The ML-estimated ε_0 of CaCu3O4 is of order 9.3.